A fitted model's guesses for real and hypothetical materials (not first-principles results):

Formula & Theory & Remark & ΦBn [eV] \\
\hline
cubic PrH2(111)/orthorhombic ZnAs(001) & ML-r2SCAN+rVV10 with HSE06 band edges & this method failed a lab check; 4f levels left out & 0.47 \\
Pm-3m ZrRu(110) on Fm-3m BaSe(100) & ML-r2SCAN+rVV10 with HSE06 band edges & this method failed a lab check & 0.16 \\